Estimates for ideal, clean interfaces

Within estimated r2SCAN+rVV10, LaSe(100) [Fm3̄m] on top of ScSi(010) [Cmcm] is found to have a work of separation of 1 J/m². Within estimated r2SCAN+rVV10, Pm-3m ScPt3(111) on P63/mmc Zr(0001) is found to have a work of separation of 4.7 J/m². Within estimated r2SCAN+rVV10, Mg₂Si(111) [Fm3̄m] on top of BaMg₂P₂(0001) [P3̄m1] is found to have a work of separation of 1.7 J/m². Ta₂N(101̄0) [P3̄1m] on top of Ag(100) [Fm3̄m] was studied in estimated r2SCAN+rVV10, where its work of separation equals 2.4 J/m². Within estimated r2SCAN+rVV10, LaMg₂(100) [Fd3̄m] on top of RuO₂(110) [P4₂/mnm] is found to have a work of separation of 4.2 J/m². Within estimated r2SCAN+rVV10, Pm-3m YAg(110) on R-3m RbTbS2(10-14) (remark: this method failed a lab check: work of separation) is found to have a work of separation of 1.2 J/m². LuPd(100) [Pm3̄m] on top of ZrO₂(100) [Pca2₁] was studied in estimated r2SCAN+rVV10 (remark: this method failed a lab check: work of separation), where its work of separation equals 2.2 J/m². Within estimated r2SCAN+rVV10, ZrNi₃(101̄0) [P6₃/mmc] on top of TiGe₂(010) [Fddd] is found to have a work of separation of 3.4 J/m². Within estimated r2SCAN+rVV10, Sr(001) on PbO(001) (litharge structure) (remark: this method failed a lab check: a work of adhesion's change between two substrates) is found to have a work of separation of 0.4 J/m². Pm-3m KTaO3(110) on Pnnm FeP2(010) was studied in estimated r2SCAN+rVV10, where its work of separation equals 0.9 J/m². Within estimated r2SCAN+rVV10, ScAuSn(100) [F4̄3m] on top of WS₂(0001) [P6₃/mmc] is found to have a work of separation of 0.5 J/m². Ni₅Ge₃(110) [C2] on top of WC(101̄1) [P6̄m2] was studied in estimated r2SCAN+rVV10, where its work of separation equals 3.8 J/m². Within estimated r2SCAN+rVV10, Pm-3m Pd3Sn(111) on Fm-3m Pt(110) is found to have a work of separation of 3.3 J/m². Within estimated r2SCAN+rVV10, Ni₂Ge(100) [Pnma] on top of HfSi(001) [Pnma] is found to have a work of separation of 3.6 J/m². Within estimated r2SCAN+rVV10, MgGeN₂(100) [Pna2₁] on top of GaN(101̄0) [P6₃mc] is found to have a work of separation of 4 J/m². Within estimated r2SCAN+rVV10, Zn(0001)/PbWO₄(101) (scheelite structure) (remark: this method failed a lab check: a work of adhesion's change between two substrates) is found to have a work of separation of 0.5 J/m². Sc₃InN(100) [Pm3̄m] on top of VH₂(111) [Fm3̄m] was studied in estimated r2SCAN+rVV10, where its work of separation equals 2.1 J/m². TbHg(100) [Pm3̄m] on top of NiAs(101̄0) [P6₃/mmc] was studied in estimated r2SCAN+rVV10, where its work of separation equals 3.2 J/m². Within estimated r2SCAN+rVV10, ScSi(010) [Cmcm] on top of Cu₂SnS₃(010) [Cc] (remark: this method failed a lab check: work of separation) is found to have a work of separation of 2 J/m². Within estimated r2SCAN+rVV10, Fm-3m ZrB12(100) on P63/mmc Ho(10-10) is found to have a work of separation of 4 J/m². Within estimated r2SCAN+rVV10, InAs(110) [F4̄3m] on top of NaI(110) [Fm3̄m] is found to have a work of separation of 0.5 J/m². CaTi₂O₄(010) [Cmcm] on top of GaN(101̄0) [P6₃mc] was studied in estimated r2SCAN+rVV10 (remark: this method failed a lab check: work of separation), where its work of separation equals 2 J/m². Pb(100) [Fm3̄m] on top of NbFeSb(110) [F4̄3m] was studied in estimated r2SCAN+rVV10 (remark: this method failed a lab check: work of separation), where its work of separation equals 1.7 J/m². Within estimated r2SCAN+rVV10, TiSi₂(010) [Cmcm] on top of Pt₂Ge(101̄0) [P6̄2m] is found to have a work of separation of 3.7 J/m².